{"compound": "1L SnSe2 on a PtTe2 electrode", "method": "ML-r2SCAN+rVV10 with HSE06 band edges", "remark": "this method failed a lab check", "Ec − EF at the interface [eV]": 0.15}
{"compound": "1L InSe on a Rh(100) electrode", "method": "ML-r2SCAN+rVV10 with HSE06 band edges", "remark": "this method failed a lab check", "Ec − EF at the interface [eV]": 0.70}
{"compound": "1L BiOCl on a 1T-TaS2 electrode", "method": "ML-r2SCAN+rVV10 with HSE06 band edges", "remark": "this method failed a lab check", "Ec − EF at the interface [eV]": 0.62}
{"compound": "1L PbI2 on a ZrN(100) electrode", "method": "ML-r2SCAN+rVV10 with HSE06 band edges", "remark": "this method failed a lab check", "Ec − EF at the interface [eV]": 0.45}